ML-r2SCAN+rVV10 gives monoclinic Pt3Si(110) deposited on cubic AlAs(110) (remark: this method failed a lab check) a work of separation (WoS) of 2.11 J/m². ML-DFT-r2SCAN predicts that amorphous Si72Y18Sc10 oxynitride with 30% N (remark: a learned potential made the glass) has a formation energy per atom (ΔE_f) of -2.52 eV per atom. ML-DFT-r2SCAN gives HgSnF6 (R-3) a bulk elastic modulus of 19.0 GPa. ML-r2SCAN+rVV10 predicts that Zn(0001) on a Zr-terminated CaZrO3(010) substrate (remark: this method failed a lab check) has an interfacial cleavage energy of 0.79 J/m².